Estimates from a network trained on simulations for materials that may not exist

| compound | symmetry | system | theory | remark | result |
|---|---|---|---|---|---|
| crystalline Ti3TaN4/SiO2 stack | - | - | ML-DFT (r2SCAN) | a learned potential made the glass; this method failed a lab check | effective work function 3.5 eV |
| amorphous Hf0.7Sb0.3O2.15 on 4H-SiC | - | - | ML-r²SCAN with hybrid band edges | a learned potential made the glass; this method failed a lab check | conduction band offset of Hf0.7Sb0.3O2.15 with respect to 4H-SiC 0.3 eV |
| Hg0.375Zn0.3125Mg0.3125S0.4375Se0.3125Te0.25/In0.25Ga0.75As0.75Sb0.25 interface, (001) orientation, at the in-plane lattice constant of In0.0625Al0.9375As | - | - | ML-HSE06 with spin–orbit coupling | this method failed a lab check | valence band offset of Hg0.375Zn0.3125Mg0.3125S0.4375Se0.3125Te0.25 with respect to In0.25Ga0.75As0.75Sb0.25 -0.9 eV |
| Au2Sn3(112) | Pnma | - | ML-RPBE | - | E_ad of N using RPBE 1.4 eV |
| film of α-Ta(100) on hexagonal WS2(0001) | - | - | ML-r²SCAN+rVV10 with HSE06 band edges | this method failed a lab check | n-type SBH 0.7 eV |
| glassy Al21Ti8.8Hf7O63.2 | - | - | ML-DFT (r2SCAN) | a learned potential made the glass | static relative permittivity 15 |
| PtHf2O6 | P-31m | - | ML-DFT (r2SCAN) | - | E_f -2.6 eV atom⁻¹ |
| PtGe/AlSb(001) interface | - | - | ML-r²SCAN with HSE06 band edges | this method failed a lab check | n-type SBH 1.0 eV |
| RuCu5Zn6 | Immm | - | ML-DFT (r2SCAN) | - | bulk modulus K 146 GPa |
| Li2Mg3SnP4 | P-3m1 | - | ML-DFT (r2SCAN) | - | ion-clamped dielectric constant 8 |
| InAlSb2 | P-4m2 | Sr dopant on an Al site (Sr_{Al}) | ML-r²SCAN+rVV10 with HSE06 band edges | further charges may be stable | E(-/0) - E_VBM 0.0 eV |
| BaCu2Ga2 | I4/mmm | - | ML-r²SCAN+rVV10 | - | E_f -0.2 eV atom⁻¹ |